## In15SnSe8S16 (space group Cm)
ML-HSEsol results
estimated band gap: 1.21 eV

## C3H3IO2 (space group No. 64)
ML-HSE06 results
estimated band gap: 3.64 eV

## Ag2MoO2F4·H2O (space group P212121)
ML-HSE06 results
estimated band gap: 3.48 eV

## Cs3YBiSb (space group Pccm)
ML-DD-r²SCANH with spin-orbit coupling results
estimated band gap: 1.52 eV

## Tl2Li2SrBaF12 (space group No. 2)
ML-HSE06 results
estimated band gap: 5.24 eV

## Li3Ce2PuS6 (space group C2/m)
ML-GW (G₀W₀@r²SCAN) results
estimated band gap: 1.90 eV

## C6H8Br2HgN2 (space group P-1)
ML-HSE06 results
estimated band gap: 3.76 eV

## Rh2NiAl2Ta3Zr (space group No. 129)
ML-HSE06 results
estimated band gap: 0.00 eV

## BiIn2Li2CsTe6 (space group No. 12)
ML-HSE06 results
estimated band gap: 1.78 eV

## Cs2CdSn2HgTe6 (space group Pban)
ML-DD-r²SCANH with spin-orbit coupling results
estimated band gap: 1.64 eV

## ZrNaRbCl6 (space group No. 163)
ML-HSE06 results
estimated band gap: 5.25 eV

## Cu6CaTe6Se (space group No. 113)
ML-HSE06 results
estimated band gap: 0.00 eV

## LaFrF4 (space group No. 62)
ML-HSE06 results
estimated band gap: 8.55 eV

## Be3Sb2P4 (space group No. 115)
ML-HSE06 results
estimated band gap: 0.20 eV

## C8H10K4O13 (space group No. 5)
ML-HSE06 results
estimated band gap: 6.45 eV

## NiRh3Ca2As4 (space group No. 62)
ML-HSE06 results
estimated band gap: 0.00 eV

## C2H12F6N2O6P2U2 (space group No. 2)
ML-HSE06 results
estimated band gap: 3.37 eV

## WMnBa2S6 (space group No. 64)
ML-HSE06 results
estimated band gap: 0.91 eV

## ZnLi6Ge3Te2Se4S4 (space group No. 5)
ML-evGW0 results
estimated band gap: 3.57 eV

## Hf3AlN5 (space group No. 63)
ML-HSE06 results
estimated band gap: 1.09 eV

## CuSbP2Se6 (space group No. 148)
ML-DD-RSH-CAM with spin-orbit coupling results
estimated band gap: 1.83 eV

## Ga7Ru(BF4)8 (space group P1)
ML-HSE06 results
estimated band gap: 2.65 eV

## GaTi4C2 (space group No. 63)
ML-HSE06 results
estimated band gap: 0.00 eV

## K5CaTaP4 (space group Cc)
ML-HSE06 results
estimated band gap: 2.12 eV

## InGa3Te4 (space group R3m)
ML-HSE06+D3 results
estimated band gap: 0.94 eV

## MgRbAsSe3 (space group No. 14)
ML-HSE06 results
estimated band gap: 2.60 eV

## Cu3As2Te6 (space group No. 147)
ML-HSE06 results
estimated band gap: 0.00 eV

## MnPbCs2Br6 (space group No. 164)
ML-HSE06 results
estimated band gap: 3.80 eV

## C2H5KN3O4PS (space group No. 2)
ML-HSE06 results
estimated band gap: 5.08 eV

## Cu2Mg3Th3S10 (space group No. 1)
ML-HSE06 results
estimated band gap: 2.53 eV

## GaTi3N4 (space group R3m)
ML-HSE06 results
estimated band gap: 0.00 eV

## Bi3YF15 (space group No. 149)
ML-HSE06 results
estimated band gap: 0.00 eV